Provenance: each value below was estimated by a machine-learned model emulating the named method, and none was calculated or measured. Some random noise has been added.

Modelling the nearest-neighbour pair of one Cl atom in place of a host Se atom and substitutional P on the Se site in monolayer WSe2 with ML-HSE06, one finds that the pairing energy (isolated neutral defects minus neutral pair, positive if bound) is 1.6 eV.
ML-HSE06 neutral-pair binding energy for one P atom in place of a host Ge atom and one Cu atom in an interstitial position in adjacent positions in the SiGe lattice: about 0.38 eV.
In the ML-HSE06 description of the nearest-neighbour configuration of S on a host lattice site and one La atom in place of a host C atom in C (Fd-3m) (remark: all defects neutral), the pairwise binding energy is 3.08 eV.
For the bulk-to-interface transfer energy (dopant energy at the best interface site minus that in the semiconductor) of interstitial Ru at the boundary between Ge(111) and a film of PtGe2 (CaCl2 type) (remark: an idealized interface), ML-r2SCAN yields -2.3 eV.
ML-r2SCAN | Ag(001) on CuAl2-type Ta2B(101) with O at an areal density of 9.2 nm^-2 between them (remark: not checked against measurements) | relaxed separation work | 0.74 J/m2
The entry for the 1NN complex of Mn occupying one Zn site with one F atom in an interstitial position in InGaZnO4 (P2/m) records the ML-HSE06 pair binding strength (energy by which the neutral pair lies below its separate neutral constituents) as 3.8 eV.
Our ML-r2SCAN estimate of the interfacial segregation energy for one Ga atom in place of a host Si atom at the interface between Gd3Si5 and Si(110) (remark: an idealized interface) is -0.3 eV.
Next is CuAu(101) bonded to Co2Si-type Ni2Si(210) with P at a coverage of 0.56 ML in between (remark: this method has passed no lab check, and failed one on pairs that react), where ML-r2SCAN+rVV10 puts the interfacial work of separation at 1.74 J/m2.
Next is an extra N atom between lattice sites sitting between the NiSi film and the Ge(001) surface (remark: an idealized interface), where ML-r2SCAN puts the best-site segregation energy at -2.0 eV.
For the pair stabilization energy (energy saved by combining two neutral defects into a neutral complex) for a single P atom replacing Ge paired with the Sn-on-Si substitution at nearest-neighbour distance in SiGe, ordered as zinc blende (the real alloy is random), the ML-HSE06 value is about 0.6 eV.
In ML-HSE06, the binding energy (cost of moving the two defects far apart, all species neutral) associated with the S_Mo substitutional defect and one Li atom adsorbed on the sheet side by side in monolayer MoTe2 is 1.69 eV.
Result for one Na atom in an interstitial position attached to a vacancy decorated with one Ga on adjacent substitutional sites in Ge (Fd-3m), ML-HSE06 level, interstitial binding energy (relative to the existing neutral cluster and a distant neutral interstitial, positive if bound): about 1.7 eV.
Next is the first-neighbour pair formed by the S_O substitutional defect and interstitial Fe in ZnO (P63mc), where ML-HSE06 puts the complex binding energy (sum of the two neutral formation energies minus that of the neutral pair) at about 0.1 eV.
For a complex of the Hf monovacancy and an extra Na atom between lattice sites at nearest-neighbour separation in monoclinic HfO2, the binding energy (cost of moving the two defects far apart, all species neutral) expected from ML-HSE06 is about 7.1 eV.
